# Machine-learning estimates for possibly hypothetical materials

Task: estimate the ML-r2SCAN+rVV10 result for a monoclinic Cs4Cu2Cd5S8(13-1) slab (C2, No. 5).
Answer: surface energy 0.4 J/m2

Q: What does ML-HSE06 with spin–orbit coupling give for Ge0.59375Si0.40625/Ga0.375Al0.625As, (001) orientation, at the in-plane lattice constant of GaAs (remark: this method failed a lab check)?
A: The electron barrier from the first layer into the second is 0.3 eV.